Properties predicted by machine learning for real and hypothetical materials (not simulated directly).

orthorhombic Sc2Cr3Ge4 in Pnma, no. 62 by ML-r2SCAN meta-GGA => colour CIELAB (L*) 74.9
tetragonal ZnCrON in P4/nmm, no. 129 by ML-r2SCAN meta-GGA => estimated least direct gap 0.71 eV
rhombohedral Sr8Sb3PBr4 in R-3m, no. 166 by ML-HSE06 hybrid DFT => estimated band gap with spin-orbit coupling 1.58 eV
tetragonal Ag2MgGeS4 in I-4, no. 82 by ML-r2SCAN shifted to the HSE06 gap => refractive index at 589 nm (across c) 2.54
monoclinic Mn2Pd2Au5 in Cc, no. 9 by ML-r2SCAN meta-GGA => universal anisotropy index 0.79
trigonal Li2Y(BH4)S2 in P3, no. 143 by ML-r2SCAN meta-GGA => highest polar longitudinal frequency 2282 cm-1
NaZn8In5Se9S4 in P1 by ML-r2SCAN+rVV10 => cohesive energy 3.15 eV/atom
La3Ir2Zn4 in C2/m by ML-r2SCAN meta-GGA => wavelength (dip in reflectance) 533 nm
U7Ni13 in P-6m2 by ML-r2SCAN meta-GGA => lead of parallel spins over the best other order -3 meV per magnetic atom
Er2MgGe2 in P4/mbm by ML-r2SCAN meta-GGA => absorption of a small sphere in water (700 to 1350 nm) 4.71 μm²/μm³
tetragonal Sr5Pd2Sb in I4/mcm, no. 140 by ML-r2SCAN meta-GGA => permittivity at 633 nm (ε2) 9.3
tetragonal Sc2SiRh5B2 in P4/mbm, no. 127 by ML-r2SCAN meta-GGA => interband ε2 (0.75 eV) 30.7